Surrogate-model predictions

compound	theory	remark	work of separation [J/m²]
Mo(111) with a NiB(110) overlayer	ML-estimated r2SCAN+rVV10	-	4.94
TaP(001) with a TiN(100) overlayer	ML-estimated r2SCAN+rVV10	-	2.89
TaAs2(10-1) with a HfTe2(0001) overlayer	ML-estimated r2SCAN+rVV10	-	0.33
Al(001) deposited on Li2O(111) (antifluorite structure)	ML-estimated r2SCAN+rVV10	this method failed a lab check: a work of adhesion's change between two substrates	0.45
P4/mbm Mo3B2(201) on Fm-3m LiI(100)	ML-estimated r2SCAN+rVV10	this method failed a lab check: work of separation	0.71
Sr2ZnN2(001) with a cubic TaN(100) overlayer	ML-estimated r2SCAN+rVV10	this method failed a lab check: work of separation	1
Ga7Te10(01-12) with a Mo2C(010) overlayer	ML-estimated r2SCAN+rVV10	this method failed a lab check: work of separation	2.17
P-3m1 HfTe2(0001) on Pm-3m MgAu(111)	ML-estimated r2SCAN+rVV10	-	0.76